Machine-learning estimates, not calculations

When P63/mmc CrSb(10-10) on P4/nmm WO3(001) is calculated with ML-estimated r2SCAN+rVV10 (remark: this method failed a lab check: work of separation), the work of separation is 1.1 J/m².
We ran ML-estimated r2SCAN+rVV10 on silver orthosilicate (110) (P4₂/n)/zinc antimonate (101) (P4₂/mnm) and found that its work of separation is 1.3 J/m².
When Hf₂Ge(211) (I4/mcm)/LuPd(100) (Pm3̄m) is calculated with ML-estimated r2SCAN+rVV10, the work of separation is 3.1 J/m².
We ran ML-estimated r2SCAN+rVV10 on silver aluminum selenide (110) (I4̄2d)/neodymium oxide (0001) (P3̄m1) and found that its work of separation is 0.8 J/m².
We ran ML-estimated r2SCAN+rVV10 on Pm-3m ZrRu(100) on Pm-3m YPd3(100) and found that its work of separation is 4.4 J/m².
When vanadium diboride (101̄1) (P6/mmm)/divanadium carbide (110) (Pbcn) is calculated with ML-estimated r2SCAN+rVV10, the work of separation is 4.8 J/m².
We ran ML-estimated r2SCAN+rVV10 on lithium(110)/MnP-type nickel monosilicide (210) (remark: this method has passed no lab check, and failed one on pairs that react) and found that its work of separation is 2.4 J/m².
We ran ML-estimated r2SCAN+rVV10 on P-3m1 Co2AlSi2(01-11) on I-4 Cu2ZnSnSe4(100) (remark: this method failed a lab check: work of separation) and found that its work of separation is 1.3 J/m².
We ran ML-estimated r2SCAN+rVV10 on phosphorus pentoxide (100) (Pnma)/rubidium hexachlorotellurate (100) (Fm3̄m) and found that its work of separation is 0.2 J/m².
When Sc₄C₃(110) (I4̄3d)/Gd₃NbO₇(100) (Cmcm) is calculated with ML-estimated r2SCAN+rVV10, the work of separation is 3.3 J/m².
When R-3m Ba3V2O8(01-12) on R3m BaTiO3(11-20) is calculated with ML-estimated r2SCAN+rVV10, the work of separation is 1.1 J/m².
When Pm-3n Mo3Ga(111) on P4/mmm FePd(101) is calculated with ML-estimated r2SCAN+rVV10, the work of separation is 3.8 J/m².